A fitted model's guesses for possibly hypothetical materials (not simulated directly):

Ti2GeO6 (010) surface in Pnma, #62 by ML-r2SCAN → IP 8.07 eV
NaTlIn2Cl8 in C2/m, #12 by ML-HSE06 → estimated electronic band gap 4.70 eV
Se3Dy in C2/m by ML-r2SCAN → unscreened plasma frequency 5.56 eV
RaY16Si2Te7Se8 in P2/m, #10 by ML-r2SCAN+rVV10 → modulus of elasticity in shear 38.7 GPa